Approximate values from a learned model for known or invented materials (not simulated directly).

Calculations on the (100) surface of VSe2I2 (C2/m) with ML-r2SCAN yield an ionization energy of 5.64 eV.
Calculations on bilayer TaTcTe4 with ML-r²SCAN+rVV10 (remark: this method failed a lab check) yield an interfacial work of separation of 0.346 J/m2.
Calculations on the Au host with Ba solute at T = 400 K with ML-r2SCAN yield a free energy change per solute atom on segregation from the bulk to grain boundaries of -1.71 eV.
With ML-r²SCAN+rVV10, we obtain for P63/mmc WSe2(0001) on P63/mmc TlInS2(10-10) (remark: this method failed a lab check) a separation work of 0.24 J/m2.
With ML-r²SCAN+rVV10, we obtain for In2O3 (01−12) (corundum type) with a Ni (111) overlayer (remark: this method failed a lab check) an ideal work of separation (W_sep) of 2.08 J/m2.
With ML-HSE06, we obtain for trigonal NaSrBeO(BO3) (P31c) a predicted Eg of 5.38 eV.
Calculations on the point defect F_Se in monoclinic Sc2PbSe4 (C2/m) with an ML model of the study of a defect (r²SCAN+rVV10, against HSE06's band edges) (remark: further charges may be stable) yield a defect formation energy E_f (EF at midgap, most favorable chemical potentials) of 0.87 eV.
Calculations on triclinic Mg2Fe2Co3O10 (P1) with ML-HSE06, on the structure from r²SCAN+U yield an optical dielectric constant of 5.57.
With ML-r2SCAN, we obtain for monoclinic Zn3Be4O7 (P21) a r2SCAN high-frequency relative permittivity of 3.42.
With ML-r2SCAN, we obtain for In/Pt site exchange in tetragonal Pt5InGe (P4/mmm) (charge: 0) an energy cost of swapping two nearby atoms of 1.78 eV.
Calculations on trigonal In8As7N (P-3) with ML-r2SCAN yield a shear modulus of 26.9 GPa.
Calculations on a-ZrO2 with a Lu3Nb overlayer with ML-r2SCAN (remark: a learned potential made the glass) yield an ideal work of separation with unrelaxed surfaces of 4.71 J/m2.